Estimated by a model fitted to DFT

R-3c CaCO3 (21-34) on a Pnma BaCu2Se2 (001) substrate by ML-estimated r2SCAN+rVV10 => ideal work of separation (W_sep) 0.89 J m⁻²
I4_1/amd Mo2N (001) on a Fm-3m NaBr (100) substrate by ML-estimated r2SCAN+rVV10 (remark: this method failed a lab check: work of separation) => ideal work of separation (W_sep) 0.61 J m⁻²